Learned estimates of DFT results (not calculations):

[ML-DFT-r2SCAN] Hf4Ag3Zn (space group P4/mmm): hydrostatic bulk modulus = 121 GPa
[ML-DFT-r2SCAN] cubic Au6VIn (space group Pm-3): hydrostatic bulk modulus = 139 GPa
[ML-DFT-r2SCAN] hexagonal Ba6Mg2Ga (space group P-62m): hydrostatic bulk modulus = 12 GPa
[ML-DFT-r2SCAN] monoclinic Hg5S6 (space group C2/m): hydrostatic bulk modulus = 30 GPa
[ML-DFT-r2SCAN] cubic Y12Fe6Si (space group Im-3): hydrostatic bulk modulus = 54 GPa
[ML-r2SCAN+rVV10] tetragonal Ta7TeS13 (space group P-4m2): hydrostatic bulk modulus = 35 GPa
[ML-DFT-r2SCAN] rhombohedral HfMoC2 (space group R-3m): hydrostatic bulk modulus = 292 GPa
[ML-DFT-r2SCAN] rhombohedral MnPt2Al4 (space group R-3m): hydrostatic bulk modulus = 149 GPa
[ML-DFT-r2SCAN] hexagonal La3Mg3MnPt2 (space group P-62m): hydrostatic bulk modulus = 62 GPa
[ML-r2SCAN+rVV10] trigonal CaSnS2 (space group P-3m1): hydrostatic bulk modulus = 60 GPa
[ML-DFT-r2SCAN] trigonal Ba5V4O15 (space group P-3m1): hydrostatic bulk modulus = 71 GPa
[ML-DFT-r2SCAN] tetragonal CrGa2AsP (space group I-42m): hydrostatic bulk modulus = 79 GPa
[ML-DFT-r2SCAN] hexagonal Y12MnAl6Pd (space group P63/mmc): hydrostatic bulk modulus = 58 GPa
[ML-DFT-r2SCAN] trigonal Ca9Ge3N2 (space group P-3m1): hydrostatic bulk modulus = 46 GPa
[ML-DFT-r2SCAN] orthorhombic Ti5Ir6Sc (space group Immm): hydrostatic bulk modulus = 233 GPa
[ML-r2SCAN+rVV10] SrCaAs2 (space group P-62m): hydrostatic bulk modulus = 48 GPa
[ML-DFT-r2SCAN] orthorhombic Co5As6 (space group Immm): hydrostatic bulk modulus = 147 GPa
[ML-DFT-r2SCAN] Sr5RhAu2 (space group C2/c): hydrostatic bulk modulus = 27 GPa
[ML-DFT-r2SCAN] hexagonal Ca2Sc6As3 (space group P-62m): hydrostatic bulk modulus = 61 GPa
[ML-DFT-r2SCAN] RuAg8 (space group I4/mmm): hydrostatic bulk modulus = 113 GPa
[ML-DFT-r2SCAN] monoclinic K4UO2(CO3)3 (space group Cc): hydrostatic bulk modulus = 30 GPa
[ML-r2SCAN+rVV10] Ba7SrLi8P8 (space group C2/c): hydrostatic bulk modulus = 40 GPa
[ML-DFT-r2SCAN] MgAl2GeO6 (space group C2221): hydrostatic bulk modulus = 150 GPa
[ML-DFT-r2SCAN] cubic BaIn2O4 (space group Fd-3m): hydrostatic bulk modulus = 122 GPa